These calculated values have been blurred a little, so none is exact

At the approximate HSE06 level, the vacancy-Br pair (V_Cd–Br_Te) in cadmium telluride shows a pair binding energy (Br_Te^• + V_Cd^× ⇌ (Br_Te–V_Cd)^•, energy cost of separating the pair) of 0.76 eV.